Estimates, from a fitted model

# ML-estimated volume per atom [Å³]; ML-estimated ΔH_f [eV/atom]
K1 O10 P3 Sr2: 14.6 -2.9
Ba2CdIn2: 35 -0.45
NaPr2Ag3Te5: 29 -1.0
La1 O4 Rb1: 17.2 -2.1
F12 H12 Ir2 K2 Ni1 O6: 11.0 -1.6
Pb2SbO1.75Se0.25I3: 30 -0.9
Cu1 K2 O6 Si2: 14.6 -2.5
C4 Nb3 S18 Y3: 22 -0.9
PtZn4: 15.5 -0.34
KSrMnH2F7: 13.0 -2.9
Ag9 Cl8: 21 -0.64
In6 S10 Sn1: 23 -0.68
Ba2 F7 H1 Mg2: 13.7 -3.7
SmAl4Sb3O15: 10.6 -2.7
As1 Gd1 Se1: 23 -1.6
Cs3Ag5O4: 25 -0.74
AsH3OTe3F6: 16.2 -1.4
O4 Pr4 Se4 Ti1: 20 -2.9
H18 N3 O7 Sb1: 8.2 -0.78
B1 F4 H5 In1 O1: 11.1 -1.5
Cu3 Rh2 Sb1: 13.9 -0.20
H$_{15}$C$_{18}$N$_{6}$Cl$_{3}$O$_{4}$: 10.8 -0.08
Cl1 Sb1 Se1: 27 -0.56
NbTlGe3O9: 15.4 -2.0